ThCoGe [No. 194]
functional: ML-DFT (r2SCAN)
remark: without LO-TO splitting
highest phonon wavenumber at q = 0 (without LO–TO splitting): 225 1/cm

GdRuCo4 [No. 166]
functional: ML-DFT (r2SCAN)
remark: without LO-TO splitting
highest phonon wavenumber at q = 0 (without LO–TO splitting): 296 1/cm